Crystal	Space group	System	Method	Remark	Result
intermetallic ScGaCuNi	F4̄3m, No. 216	-	ML-r²SCAN	-	elastic shear modulus 39.3 GPa
HfTa7Zr8C16	P-1	(10-1) surface	ML-r²SCAN	-	workfunction 3.32 eV
LaAlB2O6	C2/c	-	ML-r²SCAN	-	ε_∞ (r2SCAN) 3.42
rutile-type IrO₂(100) covered by Zn(0001)	-	-	ML-r2SCAN+rVV10	this method failed a lab check	interfacial work of separation 2.17 J/m^2
Ag₃AlLa₂Ni₆Pd₂Zr₂	P6̄m2, No. 187	-	ML-r²SCAN	-	compression modulus 121 GPa
GaTe monolayer/TaN(110)	-	-	ML-r2SCAN+rVV10	-	unrelaxed work of separation W_sep 1.56 J/m^2
SrLu2H4O2	I4/mmm	(101) surface, from the bulk band edges	ML-r²SCAN	-	IP 4.23 eV
β-Al₀.₅In₀.₂₅Ga₁.₂₅O₃/β-Al₁.₅Ga₀.₅O₃ heterojunction on β-Ga₂O₃(010)	-	-	an ML model of a dielectric-dependent hybrid+SOC	this method failed a lab check	valence band offset (β-Al₀.₅In₀.₂₅Ga₁.₂₅O₃ relative to β-Al₁.₅Ga₀.₅O₃) 0.23 eV
Sr3Ga2O6	I4/mmm	Li on Sr's site	ML-DD-RSH-CAM	further charges may be stable	acceptor level (0/-) above E_v 1.47 eV
WS₂ monolayer/TiN(110)	-	-	ML-r2SCAN+rVV10	-	unrelaxed work of separation W_sep 1.10 J/m^2
Ba₄BeO₁₂Ta₂Zn	P1̄, No. 2	-	ML-r²SCAN	without LO-TO splitting	top zone-centre optical mode 890 1/cm
Y6Tl15Sn9Se40	P-62m	-	ML-r2SCAN+rVV10	-	predicted E_gap 0.00 eV
hafnium molybdenum gallium carbide (Hf₄Mo₂GaC₅)	P6₃/mmc, No. 194	-	ML-r²SCAN	-	E_form -0.72 eV atom⁻¹
lithium copper vanadium oxide (Li₇CuV₂O₁₀)	P1̄, No. 2	-	ML-r²SCAN	-	ε_∞ (r2SCAN) 4.34
amorphous Sb10Se74Te16	-	-	ML-r2SCAN+rVV10	a learned potential made the glass	E 15.1 GPa
spinel-type ZnAl₂O₄(001) covered by Cu(111)	-	-	ML-r2SCAN+rVV10	this method failed a lab check	interfacial work of separation 0.87 J/m^2
Al₆Ga₃Ir₂Pd₄Sr₂	P4/nmm, No. 129	-	ML-r²SCAN	-	predicted E_gap 0.00 eV
ZrSe₃ monolayer/Ag(111)	-	-	ML-r2SCAN+rVV10 with HSE06 band edges	this method failed a lab check	n-type SBH 0.32 eV
a-SiO₂/a-HfO₂ interface with Li–Tl oxide interlayer (cation ratio 50:50)	-	-	ML-r²SCAN	a learned potential made the glass; this method failed a lab check; the HfO2 is largely crystalline	threshold voltage shift -1.087 V
a-Si₀.₈₉₄N₀.₁₀₆:H (15 at.% H, mass density 2.337 g cm⁻³)	-	-	ML-r²SCAN	a learned potential made the glass	static relative permittivity 15.4
CrGeLaO₆Sr	P1̄, No. 2	-	ML-HSE06	-	predicted E_gap 3.85 eV
intermetallic Rb₄Au₇Sn₂	R3̄m, No. 166	-	ML-r²SCAN	-	ω_p 2.47 eV
bilayer of Nb₃SBr₇	-	-	ML-r2SCAN+rVV10	this method failed a lab check	work of adhesion 0.248 J/m^2
Dy3Mn36Ni3Pt	Imma	-	ML-r²SCAN	-	ω_p 1.36 eV